## tetragonal Ga₂RhV (space group P4/mmm)
ML-r2SCAN results
Debye characteristic temperature: 389 K

## tetragonal Sb₃Pd₁₀Rh₅Pb₂ (space group P4/mmm)
ML-r2SCAN results
color coordinate L*: 82.9

## cubic MnSrO₂ (space group Fd3̄m)
ML-r2SCAN+U results
C11: 176 GPa

## orthorhombic Pd₃Mo (space group Pmmn)
ML-r2SCAN results
imaginary part of the interband dielectric function at 1 eV: 43.6

## CoTaSi4 (space group Amm2)
ML-r2SCAN results
imaginary part of the interband dielectric function at 0.75 eV: 26.2

## monoclinic CoIn₂₁Al₁₄Y₁₄ (space group C2/m)
ML-r2SCAN results
C11: 125 GPa

## PdZn3 (space group C2/m)
ML-r2SCAN results
volume-specific absorption cross-section σ_abs/V of a small sphere in H₂O (400–700 nm): 17.7 μm²/μm³

## Y3Pd4In (space group R-3m)
ML-r2SCAN results
largest principal plasma frequency: 4.35 eV